Surrogate-model predictions

[estimated HSE06] monoclinic HfO2, Te(O)–Sc(Hf): pair binding energy (positive means attraction) for Fermi level at the conduction band minimum = 0.23 eV